Wherever a method is named below, the value is a machine-learned estimate of what it would give, not a calculation or measurement. Some random noise has been added.

Based on ML-predicted HSE06 hybrid DFT, the binding energy (positive if they attract) (between neutral defects) for a pair made of germanium-site tantalum and silicon-site nitrogen (Ta_Ge–N_Si) in zincblende SiGe (long-range-ordered alloy) is estimated at 2.8 eV.
Q: What is the ML-predicted r2SCAN meta-GGA best-site segregation energy (interface minus semiconductor interior) for a single Sb atom replacing Si at the interface that Si (001) forms with alpha-FeSi2 (remark: an idealized interface)? A: -0.4 eV.
Note on a film of Au (001) on IrSi (011) with 4.3 H atoms per square nanometre at the interface (remark: this method has passed no lab check, and failed one on pairs that react): work of separation (relaxed separated slabs minus the joined interface, per unit area, with the impurity on its preferred side) with ML-predicted r²SCAN+rVV10 is 2.24 J m⁻².
Within the ML-predicted HSE06 hybrid DFT approximation, the association energy (neutral defects, energy released on pairing) for Zn on Ge's site next to interstitial Fe in zinc-blende SiGe (F-43m, an ordered alloy) takes the value 1.58 eV.
Result for the vacancy-centred Al4V cluster in germanium (Ge) after capturing the Nb_i defect (remark: all defects neutral), ML-predicted HSE06 hybrid DFT level, interstitial-to-cluster binding energy: 2.5 eV.
At the ML-predicted HSE06 hybrid DFT level, the E_b (> 0 is attractive) for neutral defects for an oxygen interstitial paired with interstitial chromium in HfO2 (Pca2_1) is 4.5 eV.
Within the ML-predicted HSE06 hybrid DFT approximation, the binding energy of the added interstitial for the complex formed when the Mn_i defect joins the vacancy-centred Ge4V cluster in Si (silicon) (remark: all defects neutral) takes the value 3.53 eV.
ML-predicted r2SCAN meta-GGA predicts the interfacial work of separation for the Ag (111)/C-ended WC (0001) interface after the addition of 7.8 atoms/nm² of C (remark: not checked against measurements) to be 0.39 J m⁻².
For the trap binding energy (last interstitial only, all species neutral, positive if trapped) of diamond-cubic Ge (Fd-3m) containing the Cl_i defect attached to a vacancy decorated with three In on adjacent substitutional sites, ML-predicted HSE06 hybrid DFT yields 3.30 eV.
For a system consisting of interstitial Ru at the interface of IrSi (MnP type) on Si (110) (remark: an idealized interface), the ML-predicted r2SCAN meta-GGA minimum segregation energy (interface minus semiconductor interior, at the most favourable site) is -2.09 eV.
Turning to an As-for-Si substitution next to a H-for-Si substitution (As_{Si}–H_{Si}) in zincblende SiGe (F-43m, ordered alloy), the ML-predicted HSE06 hybrid DFT pair binding energy for neutral pair from neutral constituents (positive = bound) amounts to 1.26 eV.
With exchange and correlation described by ML-predicted r²SCAN+rVV10, the relaxed separation work for Al-ended Nb2AlC (0001) covered first with an amount of Mn equivalent to 1.29 ML and then with Bi (0001) (remark: this method has passed no lab check, and failed one on pairs that react) is about 2.01 J m⁻².
For W2C (111) coated with Sc (0001), with 6.8 atoms/nm² of Zr at the boundary (remark: not checked against measurements), we find the ML-predicted r2SCAN meta-GGA relaxed work of adhesion to be 3.1 J m⁻².
System: Rh (001) in contact with baddeleyite-structured HfO2 (-111) across an interface containing Zr at 6.9 atoms per nm² (remark: this method failed a lab check: a work of adhesion's change between two substrates); functional: ML-predicted r²SCAN+rVV10; relaxed work of adhesion: 2.0 J m⁻².
Note on the $\mathrm{v_{P}}$-$\mathrm{O_{i}}$ complex in zinc-blende InP (#216): binding energy for neutral defects (energy cost of separating the pair) with ML-predicted HSE06 hybrid DFT is 2.9 eV.
For reference, the ML-predicted r2SCAN meta-GGA interface segregation energy for the ErAs/SiGe (001) heterointerface hosting the As_Si substitutional defect (remark: an idealized interface) is about -1.33 eV.
Result for an extra S atom between lattice sites at the interface of ErLaO3 on Si (001) (remark: an idealized interface; a learned potential made the glass), ML-predicted r2SCAN meta-GGA level, best-site segregation energy: about -2.0 eV.
According to ML-predicted r²SCAN+rVV10, the work of separation for the Sn (100)/LiNbO3 (11-20) interface after the addition of S at a dose of 2.4e14 cm^-2 (remark: this method failed a lab check: a work of adhesion's change between two substrates) equals 0.52 J m⁻².
